Q: What does ML-r2SCAN+rVV10 give for cubic Cs2PbCl6(100) with an orthorhombic Sr3Sn2O7(100) overlayer?
A: The dipole-induced potential shift at the interface is -0.38 eV.

Q: What does ML-r2SCAN give for In3Ga8Sn (P3m1)?
A: The width of the photon-energy range with hyperbolic dispersion is 0.000 eV.

Q: What does ML-r2SCAN+rVV10 give for the interface between Pt(111) and FeB-type TiSi(001) (remark: this method failed a lab check)?
A: The contact angle is 0 deg.

Q: What does ML-r2SCAN give for Cs4CaF5 (I4/m)?
A: The maximum plasma frequency is 1.96 eV.